Properties predicted by machine learning for real and hypothetical materials.

ML-r2SCAN+rVV10 run on CrB-type tantalum monoboride (111) deposited on tetragonal Nb5Se4(110) finished: shortest interatomic distance across the interface = 2.2 Å